Learned estimates of DFT results for possibly hypothetical materials (not calculations).

Calculations on melt-quenched amorphous Mg₃₆Sb₂₅Te₃₉ (at.%) with ML-r2SCAN+rVV10 (remark: a learned potential made the glass) yield a density of 4.8 g/cm^3.
With ML-r²SCAN, we obtain for tetragonal LiNi₂P₂ in I4/mmm a predicted bandgap of 0.0 eV.
Calculations on the (111) surface of PuV4O12 in P4/nbm with ML-r²SCAN yield an ionization energy of 7.9 eV.
With ML-r2SCAN+D3, we obtain for melt-quenched amorphous Si₁₀As₃Te₇₉Se₈ (at.%) (remark: a learned potential made the glass) a formation energy of 0.1 eV atom⁻¹.